Approximate values: calculated results with some random noise added.

If approximate r2SCAN (VASP, relaxed) is used for In substituting for Ge in plane 3 (site 3, 2 Ge and 2 Si neighbors) at the a-Ti₀.₅₀(Si,Ge)0.50/Si₀.₅Ge₀.₅ interface, sample 3, the resulting n-SBH change is 0.18 eV.
Approximate HSE06 + SOC puts the n-SBH change for the Sb_Si impurity at film site 10 in wide sample 10 of the Si/a-Ti₀.₅₀Si₀.₅₀ interface (local coordination 4 Ti + 3 Si) at -0.22 eV.
Based on approximate HSE06 + SOC, the n-SBH change for the In-doped a-Ti₀.₅₀Si₀.₅₀/Si contact (sample 10, dopant on Si site 1 in plane 5, with 4 Si neighbors) is estimated at 1.00 eV.
Based on approximate r2SCAN (VASP, relaxed, force limit: 0.015, k points: 4, spin orbit: False), the n-SBH change for Sb-doped a-Ti₀.₅₀(Si,Ge)0.50/Si₀.₅Ge₀.₅ contact sample 21 (dopant on Si site 1, plane 4, coordination: 1 Ge + 3 Si) is estimated at about -0.7 eV.
